Learned estimates of DFT results (not calculations):

crystal; space group; system; functional; remark; acceptor ionization energy (0/-1) [eV]
VK3O3S; P21/m, No. 11; Cl at the S position (Cl_S); ML-HSE; further charges may be stable; 4.14
GeSiS4; P21/c, No. 14; Ge vacancy (VGe); ML-r2SCAN+rVV10 with HSE06 band edges; further charges may be stable; 2.36
ZnMg4O5; C2/m, No. 12; N at the O position (NO); ML-HSE; further charges may be stable; 1.91
Cd4Nb2O9; P-3c1; O vacancy; ML-DD-RSH-CAM; further charges may be stable; 4.48
Cu2Mg2Sr3As4; P-3m1, No. 164; C at the As position (CAs); ML-HSE; further charges may be stable; 0.01
GaIn3As4; P-43m, No. 215; Sn at the In position (SnIn); ML-HSE; further charges may be stable; 1.09
Sr2PrSbO6; P21/c; Ti on Sr's site; ML-r2SCAN with HSE06 band edges; "further charges may be stable; 4f levels left out"; 4.65
diarsenic trisulfide (As2S3); P21/c, No. 14; Ge at the As position (GeAs); ML-r2SCAN+rVV10 with HSE06 band edges; further charges may be stable; 1.09
BaGe2P2; P42mc, No. 105; P vacancy (VP); ML-DD-RSH-CAM; further charges may be stable; 0.71
Zn4P6N12O; I-43m, No. 217; Al at the Zn position (AlZn); ML-r2SCAN with HSE06 band edges; further charges may be stable; 4.25
Sn2NaAs3; Cmc21, No. 36; antisite As on the Sn sublattice (AsSn); ML-DD-RSH-CAM; further charges may be stable; 0.84
BeMnTe2; Pmn21, No. 31; antisite Mn on the Te sublattice (MnTe); ML-HSE; further charges may be stable; 1.19
CdCu2GeSe2S2; C2, No. 5; Al at the Ge position (AlGe); ML-r2SCAN with HSE06 band edges; further charges may be stable; 0.04
BaSrZn2O2Se2; P3m1; Li on Zn's site; ML-r2SCAN with HSE06 band edges; further charges may be stable; 0.60
AuY3GeSe7; C2/m, No. 12; Ho at the Y position (HoY); ML-HSE; "further charges may be stable; 4f levels left out"; 1.91
BaHg2P2; P-3m1; C on P's site; ML-HSE; further charges may be stable; 0.08